Estimated by a model fitted to DFT

compound & space group & system & theory & remark & result \\
\hline
monoclinic HfO2 & P21/c & Ti–Be defect pair (Ti_Hf–Be_i) & ML-predicted HSE & - & binding energy (positive if they attract) (between neutral defects) 1.53 eV \\
NiSi & Pnma & Y migration by the vacancy mechanism, orthorhombic, on Ni's site, paired with a vacancy of Ni & estimated r²SCAN & - & migration barrier 2.55 eV \\
ordered zinc-blende In0.5Ga0.5As & P-4m2 & interstitial Al (Al_i) diffusion, +1 charge state & estimated HSE & - & migration barrier 0.92 eV \\
4H-SiC & P63mc & Ag on C's site next to Ga on Si's site & ML-estimated HSE & shallow levels aren't counted & transition level above valence band (+2/+1) 0.12 eV \\
wurtzite AlN & P63mc & Re on Al's site next to interstitial Li & ML-predicted HSE & shallow levels aren't counted & transition level below conduction band (+4/+3) 5.36 eV \\
monoclinic ordered Hf0.5Zr0.5O2 & Pc & B–La defect pair (B_Hf–La_Hf), ordered alloy & ML-predicted HSE & - & binding energy (positive if they attract) (B_Hf(0) + La_Hf(0) → B_Hf–La_Hf(0)) 1.6 eV \\
monoclinic ZrO2 & P21/c & interstitial Zn (Zn_i) diffusion, neutral & surrogate r²SCAN & - & migration barrier 2.14 eV \\
theta-Al2O3 & C2/m & Be on Al's site next to interstitial H & ML-HSE & - & binding energy (positive if they attract) (between neutral defects) 5.55 eV \\
bixbyite In2O3 & Ia-3 & Mo–W defect pair (Mo_In–W_In) & estimated HSE & - & binding energy (positive if they attract) (Mo_In(+1) + W_In(+3) + e⁻ → Mo_In–W_In(+3)) -0.29 eV \\
alpha-BeO & - & N–Na defect pair (N_O–Na_Be) & ML-predicted HSE & shallow levels aren't counted & transition level above valence band (0/-1) 2.99 eV \\
alpha-quartz GeO2 & - & Ga–Cl defect pair (Ga_Ge–Cl_i) & surrogate HSE & shallow levels aren't counted & transition level above valence band (0/-1) 4.33 eV \\
CaF2 & Fm-3m & Ba on Ca's site next to Ta on Ca's site & estimated HSE & shallow levels aren't counted & transition level below conduction band (+1/0) 1.56 eV \\
C & Fd-3m & interstitial Li next to interstitial N & ML-HSE & - & binding energy (positive if they attract) (between neutral defects) 4.91 eV \\
rhombohedral YOF & R-3m & interstitial Fe (Fe_i) diffusion, +2 charge state & ML-estimated HSE & - & migration barrier 2.06 eV \\
tungstenite (WS2) & P63/mmc & In–Li defect pair (In_W–Li_i) & estimated HSE & - & binding energy (positive if they attract) (Fermi level at the conduction band's bottom) 0.92 eV \\
Si & - & In–K defect pair (In_Si–K_i) & surrogate HSE & - & binding energy (positive if they attract) (In_Si(-1) + K_i(+1) → In_Si–K_i(0)) 0.61 eV \\